Ra<sub>2</sub>Sn<sub>16</sub>H<sub>11</sub>N<sub>5</sub> (Pmm2) by ML-r²SCAN+rVV10 => electron effective mass 0.34 m_e
Na4Y2CaAs4 (Immm) by ML-r2SCAN meta-GGA => electron effective mass 0.47 m_e
CsCu<sub>2</sub>NbTe<sub>4</sub> (C2) by ML-r²SCAN+rVV10 => electron effective mass 1.25 m_e
Mg2TiZnTc2O9 (C2221) by ML-r2SCAN meta-GGA => electron effective mass 5.5 m_e
hexagonal KRb2Ag3S3O12 (P63, no. 173) by ML-r2SCAN meta-GGA => electron effective mass 0.58 m_e
ZnGeSe2 (I-42d) by ML-r2SCAN meta-GGA => electron effective mass 0.38 m_e
VH<sub>6</sub>S<sub>2</sub>NO<sub>2</sub> (I-42d) by ML-r2SCAN meta-GGA => electron effective mass 6.8 m_e
Lu<sub>4</sub>Mn<sub>2</sub>TcRuO<sub>12</sub> (R-3) by ML-r²SCAN+U => electron effective mass 5.9 m_e
Na9Li3Ce4Bi8S24 (C2/m) by ML-r2SCAN meta-GGA => electron effective mass 0.65 m_e
HgMgS<sub>2</sub> (Pmn2<sub>1</sub>) by ML-r2SCAN meta-GGA => electron effective mass 0.193 m_e
RbK2AmV2O8 (P-1) by ML-r2SCAN meta-GGA => electron effective mass 24.5 m_e
In<sub>6</sub>Ga<sub>6</sub>Sb<sub>7</sub>As<sub>5</sub> (R3) by ML-r²SCAN+rVV10 => electron effective mass 0.050 m_e
Ba<sub>2</sub>Te<sub>3</sub>O<sub>8</sub> (C2/c) by ML-r²SCAN+rVV10 => electron effective mass 2.39 m_e
LaAlMnO<sub>5</sub> (C2/c) by ML-r2SCAN meta-GGA => electron effective mass 2.15 m_e
C<sub>28</sub>H<sub>10</sub>F<sub>10</sub> (P-1) by ML-r²SCAN+rVV10 => electron effective mass 4.4 m_e
KAsTiO5 (C2/c) by ML-r2SCAN meta-GGA => electron effective mass 1.39 m_e
C<sub>16</sub>H<sub>14</sub>IN<sub>3</sub>O<sub>2</sub> (P1) by ML-r²SCAN+rVV10 => electron effective mass 7.3 m_e
Rh<sub>2</sub>Sn<sub>3</sub>S<sub>3</sub> (R-3) by ML-r²SCAN+rVV10 => electron effective mass 1.29 m_e
Li<sub>5</sub>AlHF<sub>7</sub> (P2<sub>1</sub>3) by ML-r2SCAN meta-GGA => electron effective mass 2.20 m_e
V<sub>4</sub>Cr<sub>3</sub>FeF<sub>32</sub> (P-1) by ML-r²SCAN+U => electron effective mass 18.0 m_e
SrMg<sub>2</sub>MnSe<sub>4</sub> (Cmcm) by ML-r2SCAN meta-GGA => electron effective mass 0.81 m_e
K<sub>4</sub>RaTa<sub>2</sub>S<sub>8</sub> (Ibam) by ML-r²SCAN+rVV10 => electron effective mass 1.95 m_e
NbIn<sub>3</sub>Ir<sub>4</sub>F<sub>16</sub> (P2/c) by ML-r²SCAN+U => electron effective mass 11.4 m_e
triclinic FI2U (P1) by ML-r²SCAN+rVV10 => electron effective mass 2.15 m_e